Output of a DFT surrogate for possibly hypothetical materials

Formula, Symmetry, Theory, Result
Mg3Ge2, P43212, ML-r2SCAN+rVV10, magnetic moment 0.000 μB/atom
C₁₁H₁₁Se₃O₆S, "Cc, No. 9", ML-r2SCAN+rVV10, energy of the next conduction band above the lowest one 0.05 eV